A fitted model's guesses for possibly hypothetical materials:

ML-r2SCAN meta-GGA gives Ce₂Pt₂ZnIn₃ (space group Cm) a reflectance (550 nm) of 53.5 %.

ML-r2SCAN meta-GGA predicts that BaRh₂Zn (space group Fm3̄m) has a reflectance (550 nm) of 48.9 %.

ML-r2SCAN meta-GGA gives Li₄SiSb₃ (space group P422) a reflectance (550 nm) of 37.5 %.

ML-r2SCAN meta-GGA predicts that Sc₂ZrSb₅ (space group I4/mmm) has a reflectance (550 nm) of 57.0 %.

ML-r2SCAN meta-GGA predicts that YHf₂Sc₃B₁₂ (space group Pmna) has a reflectance (550 nm) of 41.3 %.

ML-r2SCAN meta-GGA gives Zr3InRu2 (space group P4/mmm) a reflectance (550 nm) of 54.6 %.

ML-r2SCAN meta-GGA predicts that La7Mn2FeNi35 (space group P6/mmm) has a reflectance (550 nm) of 59.6 %.

ML-r2SCAN meta-GGA predicts that CaZn₄Sn₂ (space group P4₂/mnm) has a reflectance (550 nm) of 64.8 %.

ML-r2SCAN meta-GGA predicts that ScMg₂ (space group Fd3̄m) has a reflectance (550 nm) of 50.9 %.

ML-r2SCAN meta-GGA gives Hf₂RuAl (space group I4̄m2) a reflectance (550 nm) of 51.6 %.

ML-r2SCAN meta-GGA gives Mg4NbPt (space group C2/m) a reflectance (550 nm) of 56.4 %.

ML-r2SCAN meta-GGA gives Rh₃ZnGe (space group Pm3̄m) a reflectance (550 nm) of 58.3 %.

ML-r2SCAN meta-GGA predicts that Sr₄Pd₃Au (space group Pmm2) has a reflectance (550 nm) of 45.9 %.

ML-r2SCAN meta-GGA gives Ti₄C₂BiZn (space group P6̄m2) a reflectance (550 nm) of 48.9 %.

ML-r2SCAN meta-GGA gives In₂Ag₅SbAu₂ (space group P3m1) a reflectance (550 nm) of 70.9 %.

ML-r2SCAN meta-GGA predicts that TiYSb (space group Pmmn) has a reflectance (550 nm) of 41.6 %.

ML-r2SCAN meta-GGA gives Sc₂Li₂Zn₁₅ (space group R3̄m) a reflectance (550 nm) of 54.7 %.

ML-r2SCAN meta-GGA predicts that Hf₄C₂SnAs (space group P1̄) has a reflectance (550 nm) of 46.9 %.

ML-r²SCAN+rVV10 predicts that Sr₂Ag₃PdGa₄ (space group P4̄m2) has a reflectance (550 nm) of 74.5 %.

ML-r2SCAN meta-GGA gives FePd₃Sb₂ (space group Ibam) a reflectance (550 nm) of 55.9 %.

ML-r2SCAN meta-GGA gives La₂Rh₄InMg (space group P3̄m1) a reflectance (550 nm) of 54.6 %.

ML-r2SCAN meta-GGA predicts that Ca₃Cu₂Zn (space group P3̄m1) has a reflectance (550 nm) of 49.9 %.

ML-r2SCAN meta-GGA predicts that TaB₁₂ (space group Fm3̄m) has a reflectance (550 nm) of 29.7 %.

ML-r2SCAN meta-GGA gives AlPtRu (space group P6₃/mmc) a reflectance (550 nm) of 61.6 %.

ML-r2SCAN meta-GGA predicts that NpScLi₄In₂ (space group Immm) has a reflectance (550 nm) of 52.3 %.

ML-r2SCAN meta-GGA predicts that LaMgCuTi₂ (space group I4̄m2) has a reflectance (550 nm) of 58.5 %.

ML-r2SCAN meta-GGA gives SrCa₈La₃Pd₁₂ (space group P312) a reflectance (550 nm) of 52.8 %.

ML-r2SCAN meta-GGA predicts that Mg₄Mn₄Zn₃Ag (space group Cm) has a reflectance (550 nm) of 63.2 %.

ML-r2SCAN meta-GGA gives Ti3CrC (space group P4/mmm) a reflectance (550 nm) of 47.2 %.

ML-r²SCAN+rVV10 predicts that Y₃IrS₂ (space group I4mm) has a reflectance (550 nm) of 29.8 %.

ML-r2SCAN meta-GGA predicts that Y₂Co₅Au (space group I4/mmm) has a reflectance (550 nm) of 56.5 %.

ML-r2SCAN meta-GGA gives LiSc3Rh8Ga4 (space group Pm-3m) a reflectance (550 nm) of 48.3 %.